Approximate values from a learned model for known or invented materials (not simulated directly):

When Ba2AlTaS6 (barium aluminum tantalum sulfide) (P2_1/c) is calculated with ML-r2SCAN+rVV10, the shear modulus is 33.7 GPa.
We ran ML-r²SCAN on intermetallic Ba2Ni4Zn5 (Fmmm) and found that its shear modulus is 26.4 GPa.
We ran ML-r²SCAN on Li4Zn2GaNbS8 (P-42m) and found that its shear modulus is 16.8 GPa.
We ran ML-r2SCAN+rVV10 on C9 Ge1 Si8 (P6_3cm) and found that its shear modulus is 201 GPa.
We ran ML-r²SCAN on AgZnAlO3 (silver zinc aluminum oxide) (P1) and found that its shear modulus is 31.3 GPa.
When Bi2 S2 Te1 (R-3m) is calculated with ML-r²SCAN, the shear modulus is 14.9 GPa.
When La5Sc2Bi3Sb2 (lanthanum scandium bismuth antimonide) (P-3m1) is calculated with ML-r2SCAN+rVV10, the shear modulus is 30.1 GPa.
We ran ML-r2SCAN+rVV10 on K2BaMgSb2 (potassium barium magnesium antimonide) (Pmc2_1) and found that its shear modulus is 14.8 GPa.
When Th3Mg3Ga2Te12 (thorium magnesium gallium telluride) (P4_2/m) is calculated with ML-r2SCAN+rVV10, the shear modulus is 17.2 GPa.
When Ca2CrNbO6 (calcium chromium niobium oxide) (P2_1/m) is calculated with ML-r2SCAN+U, the shear modulus is 102 GPa.
When NaTaGe2Te2Se5 (R3m) is calculated with ML-r2SCAN+rVV10, the shear modulus is 14.4 GPa.
We ran ML-r²SCAN on intermetallic Ti2MnRh3 (P6_3/mmc) and found that its shear modulus is 76 GPa.
We ran ML-r²SCAN on Ge4 Se2 Ta3 (Pnma) and found that its shear modulus is 82 GPa.
When B3 La2 Te6 Y1 (C2/m) is calculated with ML-r2SCAN+rVV10, the shear modulus is 19.4 GPa.
We ran ML-r2SCAN+rVV10 on Ca1 Ge1 Se2 (P4/mmm) and found that its shear modulus is 38.0 GPa.
We ran ML-r²SCAN on Y3Sc34Mn4Pt3 (R3m) and found that its shear modulus is 30.7 GPa.